Estimates from a network trained on simulations (not first-principles results)

Crystal  Theory  Remark  Schottky barrier Φn [eV]
Pd2Ge on InAlP2(001)  ML-r2SCAN with HSE06 band edges  this method failed a lab check  1.3
zirconium monosilicide on an AlGaN₂(0001) substrate  ML-r2SCAN with HSE06 band edges  this method failed a lab check  1.4
Ti₃Pt₅ on a cadmium selenide (0001) substrate  ML-r2SCAN with HSE06 band edges  this method failed a lab check  -0.3
ZrW₂ on a zinc telluride (001) substrate  ML-r2SCAN with HSE06 band edges  this method failed a lab check  1.2
Rh₂Si on a c-BN(110) substrate  ML-r2SCAN with HSE06 band edges  this method failed a lab check  2.9
VIr₃ on a N-terminated diamond(001) substrate  ML-r2SCAN with HSE06 band edges  this method failed a lab check  3.3
Ti4P3 on SiGe(110)  ML-r2SCAN with HSE06 band edges  this method failed a lab check  0.6
V₄As₃ on a SiGe(001) substrate  ML-r2SCAN with HSE06 band edges  this method failed a lab check  0.7
Ti₃Ir on a SiGe(001) substrate  ML-r2SCAN with HSE06 band edges  this method failed a lab check  0.5
yttrium dodecaboride on an O-terminated diamond(001) substrate  ML-r2SCAN with HSE06 band edges  this method failed a lab check  3.3
ScPd₂Ga on a N-terminated diamond(110) substrate  ML-r2SCAN with HSE06 band edges  this method failed a lab check  2.4
La₅Si₃ on an AlGaN₂(000-1) substrate  ML-r2SCAN with HSE06 band edges  this method failed a lab check  2.1
LaPt₂ on a cadmium telluride (110) substrate  ML-r2SCAN with HSE06 band edges  this method failed a lab check  0.0
Y₂Au on an InGaAs₂(110) substrate  ML-r2SCAN with HSE06 band edges  this method failed a lab check  -0.2
NbGa3 on AlSb(110)  ML-r2SCAN with HSE06 band edges  this method failed a lab check  1.0
Rh₃Te₂ on a gallium phosphide (001) substrate  ML-r2SCAN with HSE06 band edges  this method failed a lab check  1.4
ScCu on O-terminated diamond(001)  ML-r2SCAN with HSE06 band edges  this method failed a lab check  3.5
dititanium nitride on a H-terminated diamond(001) substrate  ML-r2SCAN with HSE06 band edges  this method failed a lab check  4.7
titanium monosilicide on a F-terminated diamond(001) substrate  ML-r2SCAN with HSE06 band edges  this method failed a lab check  0.8
LaRh₂ on a 3C-SiC(110) substrate  ML-r2SCAN with HSE06 band edges  this method failed a lab check  0.7
ErAu on an aluminum nitride (000-1) substrate  ML-r2SCAN with HSE06 band edges  this method failed a lab check; 4f levels left out  2.0
molybdenum sesquisulfide on a gallium nitride (000-1) substrate  ML-r2SCAN with HSE06 band edges  this method failed a lab check  2.0
platinum dialuminide on an InGaAs₂(001) substrate  ML-r2SCAN with HSE06 band edges  this method failed a lab check  0.0
ErAu₂ on an AlGaN₂(000-1) substrate  ML-r2SCAN with HSE06 band edges  this method failed a lab check; 4f levels left out  2.0